Estimated by a model fitted to DFT

R3c Ag3AsSe3(11-20) on Fd-3m C(110); ML-predicted r²SCAN+rVV10; W_sep 1.51 J/m^2
film of Pnnm NiSb2(101) on F-43m ScPtSb(110); ML-predicted r²SCAN+rVV10 (remark: this method failed a lab check: work of separation); W_sep 1.5 J/m^2
film of Fm-3m LaS(100) on I4/mmm RbAgO(110); ML-predicted r²SCAN+rVV10 (remark: this method failed a lab check: work of separation); W_sep 0.99 J/m^2
film of Pnma YF3(010) on Fm-3m Mg2Ge(110); ML-predicted r²SCAN+rVV10; W_sep 0.91 J/m^2
film of Fd-3m SrPd2(100) on P63/mmc Os(0001); ML-predicted r²SCAN+rVV10; W_sep 3.02 J/m^2
film of Fm-3m NdTe(100) on Pm-3m TiRe(110); ML-predicted r²SCAN+rVV10; W_sep 2.49 J/m^2
film of F-43m InP(110) on F-43m AlSb(110); ML-predicted r²SCAN+rVV10; W_sep 1.63 J/m^2
P4/nmm LaOF(101) on P-62m CaAgAs(0001); ML-predicted r²SCAN+rVV10; W_sep 0.69 J/m^2
P63/mmc Ru(0001) on Im-3m Na(111); ML-predicted r²SCAN+rVV10; W_sep 1.62 J/m^2
film of F-43m ErNiSb(110) on F-43m CuI(110); ML-predicted r²SCAN+rVV10; W_sep 1.48 J/m^2
film of Fd-3m HfW2(110) on P63/mmc Ho(10-10); ML-predicted r²SCAN+rVV10; W_sep 3.84 J/m^2
film of Im-3m Cs(110) on C2/c Cu6Sn5(001); ML-predicted r²SCAN+rVV10; W_sep 1.05 J/m^2
film of P213 CoSi(100) on Pmc21 AlGaN2(010) [wurtzite (10-10)]; ML-predicted r²SCAN+rVV10 (remark: this method failed a lab check: work of separation); W_sep 2.09 J/m^2
I41/amd Zr9S2(001) on Im-3m Na(100); ML-predicted r²SCAN+rVV10; W_sep 1.18 J/m^2
Im-3m Na(110) on I4/mcm Mo2B(001); ML-predicted r²SCAN+rVV10; W_sep 1.54 J/m^2
film of Pbcn V2C(010) on P-3c1 Mg4Ta2O9(0001); ML-predicted r²SCAN+rVV10 (remark: this method failed a lab check: work of separation); W_sep 1.49 J/m^2